{"compound": "Y3Al3Re2O16", "space_group": "Pbam", "method": "ML-DFT-r2SCAN", "predicted energy gap [eV]": 2.01}
{"compound": "SrPtGeO5", "space_group": "C2/c, no. 15", "method": "ML-DFT-r2SCAN", "predicted energy gap [eV]": 0.58}